Machine-learning estimates, not calculations

ML-predicted r²SCAN+rVV10 predicts that SiS2(010) covered by Ti6Ge5(010) (remark: this method failed a lab check: work of separation) has a work of separation of 0.4 J/m^2.

ML-predicted r²SCAN+rVV10 predicts that Pm-3m ZrRh3(100) on P63/mmc AuSn(0001) has a work of separation of 3.3 J/m^2.

ML-predicted r²SCAN+rVV10 gives I-42d CuAlS2(110) on R-3c PrAlO3(10-14) a work of separation of 1.1 J/m^2.

ML-predicted r²SCAN+rVV10 predicts that Ag2SeO4(011) covered by LaPd3(110) (remark: this method failed a lab check: work of separation) has a work of separation of 2.6 J/m^2.

ML-predicted r²SCAN+rVV10 predicts that Fm-3m Co2FeAl(100) on R32 Ni3Se2(01-12) has a work of separation of 2.9 J/m^2.

ML-predicted r²SCAN+rVV10 predicts that Rh(111) deposited on cubic perovskite-structured KMgF3(110) (remark: this method failed a lab check: a work of adhesion's change between two substrates) has a work of separation of 0.5 J/m^2.

ML-predicted r²SCAN+rVV10 predicts that P4/mmm FePt(100) on I41/amd WB(001) has a work of separation of 4.8 J/m^2.

ML-predicted r²SCAN+rVV10 gives Sr4As2O(001) covered by Ti4O5(001) (remark: this method failed a lab check: work of separation) a work of separation of 1.4 J/m^2.